Estimated by a model fitted to DFT

tetragonal MoO₂(001) on a Co₂AlSi₂(11-20) substrate
functional: ML-estimated r2SCAN+rVV10
work of separation: 2 J/m²

B₆As(10-11) on a tetragonal HfO₂(100) substrate
functional: ML-estimated r2SCAN+rVV10
work of separation: 1.3 J/m²

Pnma LaYO3(100) on Ibam SiSe2(110)
functional: ML-estimated r2SCAN+rVV10
work of separation: 0.3 J/m²

P6/mmm YSi2(11-20) on P4/mmm NbRu(101)
functional: ML-estimated r2SCAN+rVV10
work of separation: 3.1 J/m²